Estimates, from a fitted model

Each compound, then its ML-estimated bulk modulus K [GPa]
titanium tungsten carbide (TiWC2): 330
Cr2SiSe4: 41.8
ZnN2O6: 27.1
Al2GeO5: 155
Al0.3Fe0.7PO4: 77
Ca0.99Ba0.02Sn1.01Fe0.01Si0.98O5: 119
calcium peroxide: 109
KCdIF4: 28.0
rubidium barium fluoride (RbBaF3): 38.0
nickel germanide (Ni3Ge7): 124
cesium nitride (CsN10): 14.4
erbium titanium molybdenum carbide (Er2Ti3Mo4C3): 164
Al-Ni-Ca compound AlNiCa: 66
NaZrSi2O6: 103
iron gadolinium germanide (Fe4Gd3Ge13): 103
Si2Cu: 112
MnSe3F: 31.8
tantalum dioxychloride: 61
Zr0.6Ti0.4O2: 163
Fe1.19Mg0.81SiO4: 145
HfFe4O8 [C2/c]: 189
Y0.8Nd0.2: 38.4
Ba3Si4P6O23: 79
Ta0.48W0.52B: 337
aluminum zinc sulfide (Al6Zn4S13): 89
hafnium lanthanum phosphide (Hf4LaP12): 121
Ni2Sn0.55Zr2.45: 134
aluminum titanium oxide (Al3Ti5O): 143
Ta2SiNi: 230
gadolinium nitride (GdN2): 151
ZnGeO3 [R-3]: 197
cobalt oxide (CoO4): 18.2